Estimates for ideal, clean interfaces

Task: estimate the surrogate r²SCAN+rVV10 result for PdCoO2 (01-15)/ErMg (110).
Answer: ideal work of separation (W_sep) 4.35 J/m2

Task: estimate the surrogate r²SCAN+rVV10 result for N-terminated tungsten carbide-type TaN (0001) with a Mo (110) overlayer (remark: this method has passed no lab check, and failed one on pairs that react).
Answer: separation work 5.69 J/m2

Task: estimate the surrogate r²SCAN+rVV10 result for Sr3Ti2O7 (001)/Cu3TaS4 (100).
Answer: ideal work of separation (W_sep) 1.02 J/m2

Task: estimate the surrogate r²SCAN+rVV10 result for GeAsSe (001)/SrSe (100).
Answer: ideal work of separation (W_sep) 0.3 J/m2

Q: What does surrogate r²SCAN+rVV10 give for NbB (111) with a Sn (100) overlayer (remark: this method has passed no lab check, and failed one on pairs that react)?
A: The separation work is 2.38 J/m2.

Q: What does surrogate r²SCAN+rVV10 give for Pm-3m NbRh3(110) on Pnma LaGaO3(001) (remark: this method failed a lab check: work of separation)?
A: The ideal work of separation (W_sep) is 2.4 J/m2.

Q: What does surrogate r²SCAN+rVV10 give for Fm-3m Th(100) on I4/mcm Cr5B3(101)?
A: The ideal work of separation (W_sep) is 4.05 J/m2.

Task: estimate the surrogate r²SCAN+rVV10 result for Cu (100)/LiZnN (100) (remark: this method failed a lab check: work of separation).
Answer: ideal work of separation (W_sep) 1.84 J/m2

Q: What does surrogate r²SCAN+rVV10 give for TaP (103)/Ti9Se2 (100)?
A: The ideal work of separation (W_sep) is 4.33 J/m2.

Q: What does surrogate r²SCAN+rVV10 give for BaCO3 (100)/trigonal La2O3 (0001)?
A: The ideal work of separation (W_sep) is 0.8 J/m2.

Task: estimate the surrogate r²SCAN+rVV10 result for Rb2PbCl6 (110)/MgWO4 (110).
Answer: ideal work of separation (W_sep) 0.36 J/m2

Task: estimate the surrogate r²SCAN+rVV10 result for NdTe (100)/TaN (11-20) (P-62m).
Answer: ideal work of separation (W_sep) 1.73 J/m2

Q: What does surrogate r²SCAN+rVV10 give for FeNi (001)/LaBi (100)?
A: The ideal work of separation (W_sep) is 1.71 J/m2.

Task: estimate the surrogate r²SCAN+rVV10 result for K2O (111)/RbHoS2 (10-14).
Answer: ideal work of separation (W_sep) 0.48 J/m2

Task: estimate the surrogate r²SCAN+rVV10 result for R-3m RbYS2(10-14) on F-43m InP(110).
Answer: ideal work of separation (W_sep) 0.59 J/m2

Q: What does surrogate r²SCAN+rVV10 give for LuMg (100)/B6As (10-11) (remark: this method failed a lab check: work of separation)?
A: The ideal work of separation (W_sep) is 4.27 J/m2.

Task: estimate the surrogate r²SCAN+rVV10 result for VB2 (10-11)/NiS (11-20).
Answer: ideal work of separation (W_sep) 1.97 J/m2

Task: estimate the surrogate r²SCAN+rVV10 result for Bi2TeO6 (010)/SnO (001).
Answer: ideal work of separation (W_sep) 1.39 J/m2

Q: What does surrogate r²SCAN+rVV10 give for Zr(0001) on Sb2O3(100) (valentinite structure) (remark: this method failed a lab check: a work of adhesion's change between two substrates)?
A: The separation work is 1.36 J/m2.

Task: estimate the surrogate r²SCAN+rVV10 result for Te2SO7 (010)/ScPdSb (100).
Answer: ideal work of separation (W_sep) 0.71 J/m2

Q: What does surrogate r²SCAN+rVV10 give for Pt2Si3 (10-10)/Ba2Bi2O5 (100) (remark: this method failed a lab check: work of separation)?
A: The ideal work of separation (W_sep) is 1.31 J/m2.

Q: What does surrogate r²SCAN+rVV10 give for HfMo2 (110)/ScB12 (110)?
A: The ideal work of separation (W_sep) is 6.41 J/m2.

Task: estimate the surrogate r²SCAN+rVV10 result for C2/c Ta2O5(100) on P63mc BeO(0001)A.
Answer: ideal work of separation (W_sep) 1.71 J/m2

Q: What does surrogate r²SCAN+rVV10 give for Sc3InN (110)/BaAg2 (112)?
A: The ideal work of separation (W_sep) is 1.6 J/m2.